Estimated by a model fitted to DFT

Compound	Symmetry	Case	Theory	Result
β-Ga2O3	C2/m	Si on Ga's site next to interstitial Cl	ML-estimated HSE06 hybrid DFT	Eb (positive = bound) for EF at midgap -0.39 eV
gallium nitride (GaN)	-	complex of a gallium monovacancy and a silicon-on-gallium substitution (VGa–SiGa)	surrogate HSE06 hybrid DFT	Eb (positive = bound) for (Si_{Ga}-V_{Ga})^0 formed from Si_{Ga}^+ + V_{Ga}^- 0.89 eV